# Values estimated by a neural network for materials that may not exist (not simulated directly)

With ML-r²SCAN+rVV10, we obtain for CuInSe2(110) (I-42d) on a HoS(100) (Fm-3m) substrate (remark: this method failed a lab check) a work of separation of 1.3 J m⁻². Calculations on R3m NiS(02-21) on I-4 Cu2ZnSnS4(100) with ML-r²SCAN+rVV10 (remark: this method failed a lab check) yield a work of separation of 1.0 J m⁻². Calculations on Pmmn Cu3Sn(001) on P4/mbm V3Ga2(201) with ML-r²SCAN+rVV10 (remark: this method failed a lab check) yield a work of separation of 2.7 J m⁻². Calculations on ThS2(011) (Pnma) on a Si2N2O(110) (Cmc21) substrate with ML-r²SCAN+rVV10 (remark: this method failed a lab check) yield a work of separation of 1.3 J m⁻². With ML-r²SCAN+rVV10, we obtain for Mg(0001) (P63/mmc) on a WC(11-20) (P-6m2) substrate (remark: this method failed a lab check) a work of separation of 2.7 J m⁻². With ML-r²SCAN+rVV10, we obtain for AuI(001) (P42/ncm) on a HgPo(100) (Fm-3m) substrate (remark: this method failed a lab check) a work of separation of 0.3 J m⁻². With ML-r²SCAN+rVV10, we obtain for GeTe(100) (Fm-3m) on a CuInS2(110) (I-42d) substrate (remark: this method failed a lab check) a work of separation of 0.5 J m⁻². Calculations on CsBr(110) (Pm-3m) on a W5Si3(110) (I4/mcm) substrate with ML-r²SCAN+rVV10 (remark: this method failed a lab check) yield a work of separation of 0.6 J m⁻². Calculations on Pm-3m BaZrO3(100) on I-42m Ag2BaGeS4(001) with ML-r²SCAN+rVV10 (remark: this method failed a lab check) yield a work of separation of 0.7 J m⁻². Calculations on P4/nmm HfSiS(001) on Pnma SrGd2O4(100) with ML-r²SCAN+rVV10 (remark: this method failed a lab check) yield a work of separation of 0.4 J m⁻². With ML-r²SCAN+rVV10, we obtain for As(0001) (R-3m) on a ScPd3(110) (Pm-3m) substrate (remark: this method failed a lab check) a work of separation of 2.4 J m⁻². Calculations on Pa-3 RuTe2(100) on P63/mmc Al5C3N(0001) with ML-r²SCAN+rVV10 (remark: this method failed a lab check) yield a work of separation of 0.5 J m⁻².